ML estimates for known or invented materials (not calculations)

At the ML model of a dielectric-dependent hybrid with spin–orbit coupling level, a β-Ga2O3/β-Al0.5In0.5GaO3 heterostructure, (−201) orientation, at the in-plane lattice constant of β-Ga2O3 (remark: this method failed a lab check) shows an electron barrier from the first layer into the second of 0.11 eV.
At the ML-r2SCAN meta-GGA level, the (001) surface of Sc3FeSn3 [Pnma] shows a surface energy of 1.02 J/m2.
According to ML-HSE06 with spin–orbit coupling, Ge/ZnS0.1875Se0.8125 on ZnSe(001) (remark: this method failed a lab check) has a hole barrier from the first layer into the second of 1.56 eV.
According to ML-r2SCAN meta-GGA, the NbCrN/SiGe (110) interface has an interface energy of 0.62 J/m².
At the ML-HSE06 with spin–orbit coupling level, a GaAs0.8125P0.1875/In0.125Al0.0625Ga0.8125As0.6875Sb0.3125 heterostructure, (110) orientation, at the in-plane lattice constant of GaAs (remark: this method failed a lab check) shows an electron barrier from the first layer into the second of -0.02 eV.
At the ML-r2SCAN+rVV10 level, Fm-3m Rh2P(100) on P21 HfZrO4(102) [ferroelectric hafnia (210)], fit 3 (remark: this method failed a lab check) shows a work of separation of 1.83 J/m².
According to ML-r2SCAN meta-GGA, one silver and one tin atom with their lattice sites swapped in Ra3Ag2Au3Sn [No. 160] (charge: 0) has an energy to exchange two nearby atoms of 0.07 eV.
At the ML-r2SCAN meta-GGA level, the neutral magnesium vacancy (V_Mg) in Y2HfMg2Cu2O9 [No. 148] (at the Mg-rich extreme) shows a formation energy of 7.00 eV.
At the ML-r2SCAN with HSE06's shift level, Si0.76Sr0.15Al0.09O1.203N0.401 glass (remark: a learned potential made the glass; this method failed a lab check) shows an estimated Tauc gap of 5.54 eV.
According to ML-r2SCAN meta-GGA, W4Zn5Ga2 [No. 10] has a formation energy of 0.07 eV/atom.
At the ML-r2SCAN with HSE06's shift level, amorphous Al67Si17P16 oxide (remark: a learned potential made the glass; this method failed a lab check) shows an estimated Tauc gap of 6.33 eV.
At the ML-r2SCAN meta-GGA level, Fr3AuSi4 [No. 56] (remark: without LO-TO splitting) shows a highest zone-center phonon of 486 cm-1.
According to ML-r2SCAN meta-GGA, NiAl2Se [No. 166] has a resistivity at 300 K of 34.8 μΩ cm.
At the ML-r2SCAN with HSE06 band edges level, interstitial H in Bi2(SeO3)3 [P21/c] (remark: further charges may be stable) shows a transition level above valence band (+1/0) of 2.83 eV.
According to ML-r2SCAN meta-GGA, Mo2Co2Fe [No. 127] has a shear modulus of 109 GPa.
At the ML-HSE06 hybrid DFT level, Ni2Sn [No. 62] shows an estimated band gap of 0.00 eV.
At the ML model of a dielectric-dependent hybrid with spin–orbit coupling level, a β-Al0.75In0.5Ga0.75O3/β-In0.25Ga1.75O3 heterostructure, (001) orientation, at the in-plane lattice constant of β-Al2O3 (remark: this method failed a lab check) shows an electron barrier from the first layer into the second of -0.15 eV.
According to ML-r2SCAN meta-GGA, the Ca6CoB12Ir8Rh2Au4 (11-23) surface [No. 160] has a surface energy of 1.65 J/m2.
At the ML-r2SCAN meta-GGA level, the RbZn4P3 (0 0 1) surface [No. 123] shows an ionization potential of 1.55 eV.
At the ML-HSE06 hybrid DFT level, ScSnF7 [No. 14] shows an electronic permittivity of 2.22.
At the ML-r2SCAN meta-GGA level, the Lu2Se (0 1 1) surface [No. 63] shows a work function of 3.29 eV.
At the ML-r2SCAN+rVV10 level, the interface between Cu (001) and LiF (110) (remark: this method failed a lab check) shows a work of separation of 0.55 J/m².
According to ML-RPBE, the HgMg3Te4 (1 0 2) surface [No. 121] has an adsorption energy of CO by RPBE of -0.37 eV.
According to ML-r2SCAN meta-GGA, MgGa2V3O8 [C2/m] has an electronic permittivity by r2SCAN of 5.87.